Output of a DFT surrogate for real and hypothetical materials (not first-principles results)

compound & functional & remark & work of separation [J/m²] \\
\hline
chalcopyrite AgGaTe2 (101) with a hexagonal InN (10-10) overlayer & ML-r2SCAN+rVV10 & this method failed a lab check & 1.12 \\
α-BaCu2S2 (001) with a tetragonal Zr3Te (110) overlayer & ML-r2SCAN+rVV10 & this method failed a lab check & 3.37 \\
rhombohedral InSe (0001) with a rhombohedral Ge4As2Te7 (0001) overlayer & ML-r2SCAN+rVV10 & this method failed a lab check & 0.25 \\
trigonal PtS2 (0001) with a SiC (110) (F-43m) overlayer & ML-r2SCAN+rVV10 & this method failed a lab check & 0.73 \\
cubic SrTiO3 (110) with an α-MoB (001) overlayer, lattice match 2 & ML-r2SCAN+rVV10 & this method failed a lab check & 1.34 \\
hexagonal Ru2B3 (10-10) with a Ruddlesden-Popper Ba2ZrS4 (001) overlayer & ML-r2SCAN+rVV10 & this method failed a lab check & 1.44 \\
hexagonal WC (10-10) with an α2-Ti3Al (10-10) overlayer & ML-r2SCAN+rVV10 & this method failed a lab check & 5.53 \\
cubic HoTl (110) with a cubic ScB12 (100) overlayer, lattice match 2 & ML-r2SCAN+rVV10 & this method failed a lab check & 2.96 \\
orthorhombic YF3 (111) with an α-Pt2Si (101) overlayer & ML-r2SCAN+rVV10 & this method failed a lab check & 0.57 \\
stannite Cu2CdGeTe4 (110) with a cubic KBr (110) overlayer, lattice match 2 & ML-r2SCAN+rVV10 & this method failed a lab check & 0.36 \\
tetragonal CoPt (101) with an orthorhombic Zn2SnO4 (100) [spinel (110)] overlayer & ML-r2SCAN+rVV10 & this method failed a lab check & 2.08 \\
orthorhombic BaSiN2 (010) with an orthorhombic CoAsS (010) overlayer & ML-r2SCAN+rVV10 & this method failed a lab check & 0.66 \\
monoclinic Ga2O3 (100) with a rhombohedral RbLuO2 (10-14) overlayer & ML-r2SCAN+rVV10 & this method failed a lab check & 1.04 \\
P42/mnm V8N(110) on F-43m InAs(110) & ML-r2SCAN+rVV10 & this method failed a lab check & 2.98 \\
rock-salt MgO (100) with a trigonal Ge2Sb2Te5 (0001) overlayer, lattice match 2 & ML-r2SCAN+rVV10 & this method failed a lab check & 0.33 \\
Fd-3m TiW(111) [bcc (111)] on P63mc GaN(10-10) & ML-r2SCAN+rVV10 & this method failed a lab check & 3.60 \\
cubic Xe (111) with a MAX-phase Ti2GaN (0001) overlayer & ML-r2SCAN+rVV10 & this method failed a lab check & 0.17 \\
hexagonal Si3N4 (0001) with an oP10-CrB4 (001) overlayer & ML-r2SCAN+rVV10 & this method failed a lab check & 3.61 \\
R3m NiS(10-11) on I-42d CuInSe2(110) & ML-r2SCAN+rVV10 & this method failed a lab check & 0.75 \\
monoclinic Bi2Se3O10 (110) with a CsCl-type NdZn (100) overlayer & ML-r2SCAN+rVV10 & this method failed a lab check & 3.95 \\
F-43m CuI(110) on C2/c LuNbO4(110) & ML-r2SCAN+rVV10 & this method failed a lab check & 0.45 \\
cubic Si (111) with a hexagonal MoS2 (0001) overlayer & ML-r2SCAN+rVV10 & this method failed a lab check & 0.75 \\
orthorhombic BaAg2 (112) with a cubic CaTe (100) overlayer & ML-r2SCAN+rVV10 & this method failed a lab check & 0.80 \\
monoclinic ZrO2 (110) with a tetragonal NbPd3 (001) overlayer & ML-r2SCAN+rVV10 & this method failed a lab check & 2.12 \\
trigonal CaI2 (0001) with a tetragonal Ta2B (001) overlayer, lattice match 2 & ML-r2SCAN+rVV10 & this method failed a lab check & 0.41 \\
Fd-3m ZnGa2O4(100) on R-3 La4Ti3O12(10-14) & ML-r2SCAN+rVV10 & this method failed a lab check & 2.18 \\
monoclinic SrNb2O6 (010) with an orthorhombic Bi2GeO5 (100) overlayer & ML-r2SCAN+rVV10 & this method failed a lab check & 1.60 \\
triclinic Ca2V2O7 (100) with a cubic Ir (110) overlayer & ML-r2SCAN+rVV10 & this method failed a lab check & 1.36 \\
cubic K2SnI6 (110) with a cubic RbHgF3 (100) overlayer & ML-r2SCAN+rVV10 & this method failed a lab check & 0.57 \\
tetragonal Cu2ZnSiTe4 (001) with a tetragonal HgI2 (001) overlayer & ML-r2SCAN+rVV10 & this method failed a lab check & 0.30 \\
tetragonal HfO2 (001) with an orthorhombic KAs (001) overlayer & ML-r2SCAN+rVV10 & this method failed a lab check & 0.39 \\
cubic C (100) with a cubic CdTe (110) overlayer & ML-r2SCAN+rVV10 & this method failed a lab check & 1.35 \\